1. InSbO2Se (Pnma): ML-HSE06+D3 estimated band gap with spin-orbit coupling 1.88 eV
2. Bi3AlS6 (P2_1/m): ML-r2SCAN+rVV10 hydrostatic bulk modulus 34 GPa
3. Na3BN2 (P4_2/mnm): ML-DFT-r2SCAN reflectance below the gap 0.075
4. Ti2Sn3Te4Pd8 (Pnma): ML-DFT-r2SCAN hydrostatic bulk modulus 76 GPa
5. BaFe2Bi (Pmma): ML-DFT-r2SCAN log moment slope with log volume 0.34
6. YGa3ReBr12 (Cc): ML-r2SCAN+rVV10 hole density of states mass 7.9 m_e
7. Fm-3m LuS (100) on a F-43m ZnS (100) substrate, fit 2: ML-r2SCAN+rVV10 interface dipole -1.65 eV
8. CaTlZnAg2F7 (P-1): ML-r2SCAN+SOC valence spin splitting coefficient α 0.0000 eV Å
9. YTh3Fe6Si5Ge3 (P1): ML-r2SCAN+rVV10 lead of parallel spins over the best other order -35 meV per magnetic atom
10. magnesium tetraborate (Cmcm): ML-DFT-r2SCAN elastic constant (C13) 121 GPa
11. Ta6Ti2Cu6Ag6Au (C2/m): ML-DFT-r2SCAN interband ε2 (1.25 eV) 37.2
12. Ca2AgAu4Pt3 (P-4m2): ML-DFT-r2SCAN unscreened plasma energy of free electrons 4.31 eV
13. Eu3Fe5Ni2O14 (P2_1/c): ML-r2SCAN+U highest phonon frequency 671 cm-1
14. Ta4FeRh3 (P6/mmm): ML-DFT-r2SCAN lowest plasmon 14.9 eV
15. MnTcN (P6_3mc): ML-DFT-r2SCAN reflectance (650 nm) 57.2 %
16. RaHf3V8O24 (P-1): ML-r2SCAN+U elastic constant (C66) 49.2 GPa